Output of a DFT surrogate for real and hypothetical materials

compound; space group; method; ionization potential [eV]
AgBiSe₂(001); P2/m; ML-r2SCAN+rVV10; 5.44